A fitted model's guesses for materials that may not exist (not first-principles results):

[ML-HSE06] NaSnTiCl6 (C2/c): predicted bandgap energy = 2.41 eV
[ML-HSE06] CaLa₃Pd₄ (Im3̄m): predicted bandgap energy = 0.00 eV